ML-DFT-r2SCAN gives lanthanum lutetium sulfide (LaLuS3) (Pnma, no. 62) (remark: without LO-TO splitting) a highest Γ-point phonon frequency of 332 cm⁻¹.
ML-r²SCANh gives Ra9MgTi3Zn2W3O27 (P63mc, no. 186) (remark: without LO-TO splitting) a highest Γ-point phonon frequency of 853 cm⁻¹.
ML-r²SCAN+rVV10 gives HgZnSeI2 (Cm, no. 8) (remark: without LO-TO splitting) a highest Γ-point phonon frequency of 226 cm⁻¹.
ML-DFT-r2SCAN predicts that calcium iridium oxide (Ca3IrO6) (P21/c, no. 14) (remark: without LO-TO splitting) has a highest Γ-point phonon frequency of 738 cm⁻¹.
ML-DFT-r2SCAN gives strontium calcium tin oxide (SrCaSn2O6) (Pmn21, no. 31) (remark: without LO-TO splitting) a highest Γ-point phonon frequency of 738 cm⁻¹.
ML-DFT-r2SCAN predicts that lutetium molybdenum oxide (Lu2MoO6) (C2/c, no. 15) (remark: without LO-TO splitting) has a highest Γ-point phonon frequency of 885 cm⁻¹.
ML-r²SCAN+rVV10 predicts that Cu6Si9Se2S19 (Fmm2, no. 42) (remark: without LO-TO splitting) has a highest Γ-point phonon frequency of 599 cm⁻¹.
ML-DFT-r2SCAN predicts that LiRhAl (P6/mmm) (remark: without LO-TO splitting) has a highest Γ-point phonon frequency of 455 cm⁻¹.